Estimated by a model fitted to DFT

## monoclinic HfO2 (P21/c), Nb on Hf's site next to interstitial Cu
surrogate HSE results
remark: shallow levels aren't counted
(0/2-) level relative to the valence band maximum: 5.13 eV